Surrogate-model predictions

We ran ML-estimated HSE06 hybrid DFT on the Na_i–Zn_Ga complex in alpha-gallium(III) nitride and found that its binding energy ((Zn_Ga–Na_i)^{0} from Zn_Ga^{-} + Na_i^{+}, isolated defects minus complex) is 0.71 eV.
When the O_Se–As_Se complex in cubic zinc(II) selenide is calculated with ML-HSE06 hybrid DFT, the binding energy ((As_Se–O_Se)^{0} from As_Se^{0} + O_Se^{0}, isolated defects minus complex) is 0.16 eV.
When the Li_i–Ti_Ga complex in beta-gallia is calculated with ML-estimated HSE06 hybrid DFT, the binding energy (Fermi energy at the conduction band edge, isolated defects minus complex) is 0.03 eV.
When K on Sn's site next to Nb on Sn's site in rutile SnO2 (P42/mnm) is calculated with estimated HSE06 hybrid DFT, the binding energy ((K_Sn–Nb_Sn)^{2+} from K_Sn^{+} + Nb_Sn^{+}, isolated defects minus complex) is 0.4 eV.
When the Fe_i–Mg_Zr complex in monoclinic zirconium oxide (P21/c) is calculated with ML-predicted HSE06 hybrid DFT, the binding energy (Fermi level at the host's own trapped hole's level, isolated defects minus complex) is 0.24 eV.
We ran estimated HSE06 hybrid DFT on the Cl_Si–As_Si complex in diamond cubic elemental silicon and found that its binding energy (Fermi energy at the valence band edge, isolated defects minus complex) is -0.18 eV.
We ran ML-HSE06 hybrid DFT on the Li_i–Ti_Mg complex in magnesia (Fm-3m) and found that its binding energy (neutral defects, isolated defects minus complex) is 0.47 eV.
When the Na_Zr–N_O complex in hafnium zirconate (Pc) (alloy with ordered site occupancy) is calculated with ML-HSE06 hybrid DFT, the binding energy ((N_O–Na_Zr)^{2+} from N_O^{3+} + Na_Zr^{-}, isolated defects minus complex) is 3.08 eV.
When C on O's site next to Zn on La's site in hexagonal La2O3 (P-3m1) is calculated with surrogate HSE06 hybrid DFT, the binding energy ((C_O–Zn_La)^{3+} from C_O^{4+} + Zn_La^{-}, isolated defects minus complex) is 2.62 eV.
We ran surrogate HSE06 hybrid DFT on the N_i–Cl_i complex in cubic gallium(III) arsenide and found that its binding energy (neutral defects, isolated defects minus complex) is 1.44 eV.
When Sn on In's site next to interstitial Fe in CuAu-I ordered InGaAs2 (P-4m2) (an ordered alloy) is calculated with estimated HSE06 hybrid DFT, the binding energy ((Sn_In–Fe_i)^{+} from Sn_In^{+} + Fe_i^{0}, isolated defects minus complex) is 0.01 eV.
We ran estimated HSE06 hybrid DFT on the Cd_Al–As_Al complex in alpha-aluminium oxide (R-3c) and found that its binding energy ((As_Al–Cd_Al)^{-} from As_Al^{0} + Cd_Al^{-}, isolated defects minus complex) is 0.16 eV.
When the Te_C–Mg_C complex in cubic diamond (carbon) is calculated with surrogate HSE06 hybrid DFT, the binding energy ((Mg_C–Te_C)^{+} from Mg_C^{-} + Te_C^{2+}, isolated defects minus complex) is 5.01 eV.
When P on C's site next to interstitial vanadium (V, which isn't a vacancy) in 4H-SiC (P63mc) is calculated with ML-HSE06 hybrid DFT, the binding energy ((P_C–vanadium_i)^{0} from P_C^{+} + vanadium_i^{-}, isolated defects minus complex) is 0.8 eV.
When the B_Be–As_O complex in wurtzite beryllia (P63mc) is calculated with ML-HSE06 hybrid DFT, the binding energy ((As_O–B_Be)^{4+} from As_O^{3+} + B_Be^{+}, isolated defects minus complex) is -0.57 eV.
We ran ML-predicted HSE06 hybrid DFT on the W_Hf–As_O complex in monoclinic hafnium dioxide and found that its binding energy (neutral defects, isolated defects minus complex) is 2.29 eV.
We ran ML-HSE06 hybrid DFT on the I_O–Br_O complex in tetragonal strontium titanium oxide (I4/mcm) and found that its binding energy ((Br_O–I_O)^{4+} from Br_O^{+} + I_O^{3+}, isolated defects minus complex) is -0.01 eV.
When the V_Ga–I_P complex in 3C-gallium(III) phosphide is calculated with ML-estimated HSE06 hybrid DFT, the binding energy ((I_P–V_Ga)^{0} from I_P^{2+} + V_Ga^{2-}, isolated defects minus complex) is 2.53 eV.
When the F_O–Be_In complex in bixbyite indium sesquioxide (Ia-3) is calculated with estimated HSE06 hybrid DFT, the binding energy ((Be_In–F_O)^{0} from Be_In^{-} + F_O^{+}, isolated defects minus complex) is 0.9 eV.
When B on N's site next to interstitial F in h-BN (P63/mmc) is calculated with ML-estimated HSE06 hybrid DFT, the binding energy ((B_N–F_i)^{-} from B_N^{0} + F_i^{-}, isolated defects minus complex) is 1.34 eV.
When Ba on Ga's site next to Na on In's site in InGaZnO4 (P2/m) (an ordered alloy) is calculated with surrogate HSE06 hybrid DFT, the binding energy ((Ba_Ga–Na_In)^{3-} from Ba_Ga^{-} + Na_In^{2-}, isolated defects minus complex) is -0.42 eV.
When the Li_i–B_In complex in ZB indium(III) phosphide is calculated with estimated HSE06 hybrid DFT, the binding energy ((B_In–Li_i)^{+} from B_In^{0} + Li_i^{+}, isolated defects minus complex) is 0.02 eV.
When the Na_i–Te_N complex in beta-trisilicon tetranitride is calculated with surrogate HSE06 hybrid DFT, the binding energy ((Te_N–Na_i)^{2+} from Te_N^{+} + Na_i^{+}, isolated defects minus complex) is -0.35 eV.
When the N_O–Mg_Ce complex in cubic cerium(IV) oxide is calculated with ML-estimated HSE06 hybrid DFT, the binding energy ((Mg_Ce–N_O)^{3-} from Mg_Ce^{2-} + N_O^{-}, isolated defects minus complex) is -0.18 eV.
When the P_Si–Cu_Si complex in α-quartz silicon dioxide is calculated with surrogate HSE06 hybrid DFT, the binding energy ((Cu_Si–P_Si)^{-} from Cu_Si^{2-} + P_Si^{+}, isolated defects minus complex) is 2.44 eV.
We ran ML-predicted HSE06 hybrid DFT on the V_Cu–Lu_Cu complex in dicopper oxide (Pn-3m) and found that its binding energy ((Lu_Cu–V_Cu)^{+} from Lu_Cu^{2+} + V_Cu^{-}, isolated defects minus complex) is 1.8 eV.
We ran surrogate HSE06 hybrid DFT on Be on Si's site next to O on N's site in Si2N2O (Cmc21) and found that its binding energy ((Be_Si–O_N)^{0} from Be_Si^{-} + O_N^{+}, isolated defects minus complex) is 2.05 eV.
When the Y_Al–Sn_Al complex in w-aluminium nitride is calculated with estimated HSE06 hybrid DFT, the binding energy ((Sn_Al–Y_Al)^{+} from Sn_Al^{+} + Y_Al^{0}, isolated defects minus complex) is -0.02 eV.
When the Na_i–Nb_Ti complex in anatase titania is calculated with ML-estimated HSE06 hybrid DFT, the binding energy (Fermi energy at mid-gap, isolated defects minus complex) is -0.12 eV.
When the O_i–Be_Mo complex in molybdenite (molybdenum(IV) sulfide) (P63/mmc) is calculated with ML-HSE06 hybrid DFT, the binding energy ((Be_Mo–O_i)^{0} from Be_Mo^{0} + O_i^{0}, isolated defects minus complex) is 0.97 eV.
When the Na_i–N_i complex in 2H-tungsten(IV) selenide (P63/mmc) is calculated with ML-estimated HSE06 hybrid DFT, the binding energy ((N_i–Na_i)^{0} from N_i^{-} + Na_i^{+}, isolated defects minus complex) is 0.89 eV.
We ran ML-HSE06 hybrid DFT on the B_Ge–Au_Ge complex in diamond-cubic germanium and found that its binding energy (neutral defects, isolated defects minus complex) is 0.04 eV.